Machine-learning estimates, not calculations

Formula, Symmetry, System, Theory, Migration barrier [eV]
monoclinic HfO2, -, "Fe_i diffusion, triply positive", surrogate HSE, 3.33
YF3, Pnma, "Be migration by the interstitial mechanism, orthorhombic, charge +2", ML-estimated HSE, 1.09
GaN, P63mc, "As migration by the vacancy mechanism, wurtzite, on Ga's site, paired with a vacancy of Ga, charge -1", ML-predicted r²SCAN, 2.96
AlN, -, "diffusion of Al-site Ba via Al vacancies, net charge -4", ML-estimated HSE, 3.08
hexagonal La2O3, -, "As_i diffusion, net charge +5", ML-HSE, 1.84
α-quartz SiO2, -, "Pt_i diffusion, singly positive", ML-estimated HSE, 0.6
3C-SiC, -, "Ba_i diffusion, doubly positive", ML-predicted HSE, 2.5
zinc-blende ZnS, -, "Mo_i diffusion, triply positive", ML-predicted r²SCAN, 1.3
corundum Al2O3, -, "diffusion of Al-site Na via Al vacancies, net charge -5", ML-r²SCAN, 2.4
garnet Y3Al5O12, -, "Be_i diffusion, doubly positive", ML-predicted r²SCAN, 1
Ag, Fm-3m, "F migration by the interstitial mechanism, fcc", ML-estimated r²SCAN, 0.32
β-Ga2O3, -, "Pd_i diffusion, doubly positive", surrogate r²SCAN, 0.84